* P3O4F7 (space group P2_1/m, monoclinic): ML-r2SCAN+rVV10 B0 13.7 GPa
* SrAu2Sn2 (space group I4/mmm, tetragonal): ML-r2SCAN B0 68 GPa